* NpPbBa2O6 [C2/m]: ML-DFT-r2SCAN shear modulus 31 GPa